# Output of a DFT surrogate for real and hypothetical materials (not first-principles results)

non-crystalline Si0.66In0.2Al0.14O1.83 / ML-r2SCAN with HSE06's shift (remark: a learned potential made the glass; this method failed a lab check) / predicted Tauc gap 4.63 eV
Co2Te3O8 (space group C2/c), (31-3) surface / ML-r2SCAN / ionization energy 5.06 eV